# Neural-network predictions for materials that may not exist (not first-principles results)

We ran ML-RPBE on ordered Bi2Te2.25S0.75(113) [C2/m] and found that its H adsorption energy (RPBE) is 0.39 eV.
When Al3Hf3N10Nb6(10-10) [P6_3/mmc] is calculated with an ML model of the study of adsorption in HSE06+D4 (starting from r2SCAN's structures), the ΔE_H* (HSE06+D4) is -1.12 eV.